Formula; Space group; Case; Method; Remark; Result
monoclinic La₁₄O₃₁Zn₁₀; Pm; -; ML-DFT-HSE06; -; electronic permittivity 4.06
monoclinic CaGa₂O₁₂Si₄; C2; T = 300 K; ML-r2SCAN+U; -; isotopically pure lattice thermal conductivity 6.6 W/(m K)
trigonal BaCu₂O₄Sn; P3₁21; -; ML-DFT-r2SCAN; -; estimated band gap 0.48 eV
Sn; I41/amd; dilute Fe solute; ML-DFT-r2SCAN; -; heat of solution from its element 1.41 eV
monoclinic Ba₃In₂P₄; C2/c; O_P; ML-DFT-HSE06; further charges may be stable; transition level above valence band (0/-1) 1.15 eV
monoclinic AuBiHfTe₄; Cm; temperature: 300; ML-r2SCAN+rVV10; -; mean lattice thermal conductivity with one isotope of each element at 300 K by the Boltzmann equation in r2SCAN 0.92 W/(m K)
monoclinic N₂TiV; C2/c; -; ML-DFT-r2SCAN; -; shear modulus 189 GPa
Pd(110) contact to MoS₂ monolayer; -; -; ML-r2SCAN+rVV10 with HSE06 band edges; this method failed a lab check; electron barrier 0.91 eV
tetragonal HfLiN₃Ti₅; P4/mmm; -; ML-DFT-r2SCAN; -; plasma frequency 3.05 eV
monoclinic HfO₆PdSr₂; P2₁/c; oxygen vacancy hopping, ion charge: -2, path: the easiest; ML-r2SCAN on a learned potential's paths; -; migration barrier 1.05 eV
amorphous SiO₂/HfO₂ stack with an oxide layer whose cations are 50% terbium and 50% strontium; -; -; ML-DFT-r2SCAN; "a learned potential made the glass; this method failed a lab check; the HfO2 is largely crystalline"; threshold shift -0.844 V
a-Nb₂O₅–La₂O₃–TiO₂ (39.8 mol% Nb₂O₅, 29.7 mol% La₂O₃, 30.5 mol% TiO₂); -; -; ML-r2SCAN+rVV10; a learned potential made the glass; Young's modulus 82 GPa